{"formula": "Pt(100)/single-layer GeS", "xc": "ML-r2SCAN+rVV10 with HSE06 band edges", "remark": "this method failed a lab check", "barrier height ΦBn [eV]": 0.97}
{"formula": "Pt4In9LuBa", "sg": "P4/mmm", "xc": "ML-r2SCAN", "resistivity ρ at 300 K [μΩ·cm]": 19.9}
{"formula": "Al2Si2O7", "sg": "C2/m", "xc": "ML-r2SCAN", "remark": "without LO-TO splitting", "maximum zone-center phonon frequency (no LO-TO splitting) [cm^-1]": 1184}
{"formula": "cubic RbCl(100)/hexagonal BeO(11-20) interface", "xc": "ML-r2SCAN+rVV10 with HSE06 band edges", "band offset VBM(film) − VBM(substrate) [eV]": 0.55}
{"formula": "CrInGe2O6", "sg": "Pmm2", "xc": "ML-r2SCAN+rVV10", "directionally averaged lattice thermal conductivity κl at 300 K for a monoisotopic composition (Peierls–Boltzmann equation, r2SCAN) [W/mK]": 9.5}
{"formula": "PtIrHfGe2", "sg": "I-4m2", "case": "(001) surface plane", "xc": "ML-r2SCAN", "γ_surf [J m-2]": 1.05}
{"formula": "C10H18N2O3", "sg": "P21", "case": "single C ↔ O site swap, charge: 0", "xc": "ML-r2SCAN+rVV10", "defect formation energy E_form of a closely spaced antisite pair [eV]": 2.37}
{"formula": "CsHoSi3S8", "sg": "R-3m", "xc": "ML-r2SCAN and r2SCAN+rVV10", "high-frequency relative permittivity": 4.23}
{"formula": "Sc4CuYS8", "sg": "R3m", "xc": "ML-r2SCAN", "me* [m_e]": 0.71}
{"formula": "TcTaSrKO6", "sg": "Cmmm", "xc": "ML-r2SCAN", "high-frequency relative permittivity": 6.09}
{"formula": "Mn (elemental manganese)", "sg": "Im-3m", "case": "isolated Zn solute atom", "xc": "ML-r2SCAN", "solution energy relative to the elemental solute [eV]": -0.15}
{"formula": "Zn2Ag9Sr", "sg": "I41/amd", "case": "(211) surface plane", "xc": "ML-PBEsol", "γ_surf [J m-2]": 1.01}
{"formula": "hexagonal C(0001) grown on orthorhombic ScAlN2(010) [wurtzite (10-10)]", "xc": "ML-r2SCAN+rVV10", "remark": "this method failed a lab check", "work of interfacial separation [J m-2]": 0.56}
{"formula": "Au3Sc", "sg": "Pm-3m", "xc": "ML-r2SCAN, quasi-harmonic to first order", "r2SCAN-calculated average linear thermal expansivity at T = 300 K [ppm/K]": 16.1}
{"formula": "RuAlO3", "sg": "I-4", "case": "(103) surface plane, from the bulk band edges", "xc": "ML-r2SCAN", "E_vac − E_VBM [eV]": 5.45}
{"formula": "CdSe0.3125S0.6875/In0.0625Al0.9375As0.3125Sb0.6875 heterostructure, (001) orientation, at the in-plane lattice constant of GaSb", "xc": "ML-HSE06 + SOC", "remark": "this method failed a lab check", "band offset CBM(second layer) − CBM(first layer) [eV]": 1.05}
{"formula": "GaN covered by a-Si0.9Y0.1O1.95", "xc": "ML-r2SCAN with hybrid band edges", "remark": "a learned potential made the glass; this method failed a lab check", "conduction band offset (insulator relative to the semiconductor) [eV]": 3.81}
{"formula": "Os(0001)/ilmenite-structured MgTiO3(0001) interface", "xc": "ML-r2SCAN+rVV10 with HSE06 band edges", "barrier height ΦBn [eV]": 2.14}
{"formula": "Au3Pd11Zr5Dy", "sg": "C2/m", "xc": "ML-r2SCAN", "ΔEf [eV/atom]": -0.78}
{"formula": "largely disordered NiTa on amorphous HfO2", "xc": "ML-r2SCAN", "remark": "a learned potential made the glass", "unrelaxed work of separation [J m-2]": 3.52}
{"formula": "cubic Li2Se(111)/tetragonal InGaSb2(100) [zincblende (110)] interface", "xc": "ML-r2SCAN+rVV10 with HSE06 band edges", "band offset VBM(film) − VBM(substrate) [eV]": -1.08}
{"formula": "hexagonal Hf(10-11) deposited on rhombohedral RbNdS2(10-14)", "xc": "ML-r2SCAN+rVV10 with HSE06 band edges", "remark": "this method failed a lab check; 4f levels left out", "barrier height ΦBn [eV]": 0.24}
{"formula": "SbGa2Te3", "sg": "Immm", "case": "(001) surface plane", "xc": "ML-RPBE", "electron work function [eV]": 4.38}
{"formula": "ordered Hf0.75Zr0.25", "sg": "P63/mmc", "case": "(11-21) surface plane", "xc": "ML-r2SCAN", "γ_surf [J m-2]": 2.05}
{"formula": "NpK2S3", "sg": "C2/m", "xc": "ML-HSE06", "estimated energy gap [eV]": 2.64}
{"formula": "CdSeO3·H2O", "sg": "Pnma", "xc": "ML-r2SCAN+rVV10", "effective mass (holes) [m_e]": 3.7}
{"formula": "CdTe (cadmium(II) telluride)", "sg": "P63mc", "case": "Li(Cd) center, at the defect's most favorable μ limit", "xc": "ML-r2SCAN+rVV10 with HSE06 band edges", "remark": "further charges may be stable", "formation energy (EF = Eg/2) [eV]": 0.16}
{"formula": "amorphous (Bi2O3)0.274(TeO2)0.382(HfO2)0.344", "xc": "ML-r2SCAN with HSE06's shift", "remark": "a learned potential made the glass; this method failed a lab check", "estimated Tauc band gap [eV]": 3.58}
{"formula": "V3NbO10", "sg": "P4/n", "xc": "ML-r2SCAN+rVV10", "εs": 47.5}
{"formula": "GaInZnSe4", "sg": "I-4", "case": "temperature: 300 K", "xc": "ML-r2SCAN+rVV10", "isotopically pure lattice thermal conductivity [W/mK]": 6.5}
{"formula": "Zr7GeO16", "sg": "P4cc", "xc": "ML-r2SCANh", "remark": "without LO-TO splitting", "maximum zone-center phonon frequency (no LO-TO splitting) [cm^-1]": 797}
{"formula": "Ca3Al2N4", "sg": "Pnna", "case": "(100) surface", "xc": "ML-r2SCAN", "γ_surf [J m-2]": 1.30}